Estimated by a model fitted to DFT

Calculations on the hexagonal WB₂(0001)/rhombohedral CuInO₂(01-12) interface with surrogate r²SCAN+rVV10 (remark: this method failed a lab check: work of separation) yield a W_sep of 2.66 J m-2.

With surrogate r²SCAN+rVV10, we obtain for the rock-salt NdTe(100)/tetragonal ZnF₂(110) interface (remark: this method failed a lab check: work of separation) a W_sep of 1.08 J m-2.

With surrogate r²SCAN+rVV10, we obtain for the cubic Pd₁₃Te₃(100)/tetragonal PrOCl(001) interface (remark: this method failed a lab check: work of separation) a W_sep of 0.61 J m-2.

Calculations on the orthorhombic Pd₂B(010)/hcp Tl(0001) interface with surrogate r²SCAN+rVV10 yield a W_sep of 1.85 J m-2.

With surrogate r²SCAN+rVV10, we obtain for Ti(0001)/ilmenite-type MgTiO₃(10−14) (remark: this method failed a lab check: a work of adhesion's change between two substrates) a W_sep of 2.43 J m-2.

Calculations on the trigonal Sc₂C(01-11)/tetragonal TiAl(110) interface with surrogate r²SCAN+rVV10 yield a W_sep of 2.32 J m-2.

With surrogate r²SCAN+rVV10, we obtain for the TaN(10-11) [P-6m2]/cubic C(111) interface (remark: this method failed a lab check: work of separation) a W_sep of 5.66 J m-2.

Calculations on the cubic SrTiO₃(110)/tetragonal Rb₂HgO₂(001) interface with surrogate r²SCAN+rVV10 yield a W_sep of 0.27 J m-2.